Surrogate-model predictions

ML-estimated r2SCAN+rVV10 predicts that Fm-3m Pt(100) on P6/mmm YbSi2(11-20) has a work of separation of 4.25 J/m².